Properties predicted by machine learning for possibly hypothetical materials (not simulated directly)

According to ML-r²SCAN+rVV10, HoRhCu in I4/mmm has a minimum unscreened plasma frequency of 3.8 eV.